Neural-network predictions for real and hypothetical materials (not first-principles results).

Sc₅Nb₁₀Si₃S₁₂ [Cccm, #66] | ML-r²SCAN | elastic stiffness constant C66 57.9 GPa